Output of a DFT surrogate:

Mg₂Pt₂Al (C2/c, No. 15) / ML-r2SCAN meta-GGA / permittivity at 633 nm (ε2): 15.1
AgIrPtAu (C222, No. 21) / ML-r2SCAN meta-GGA / permittivity at 633 nm (ε2): 24.0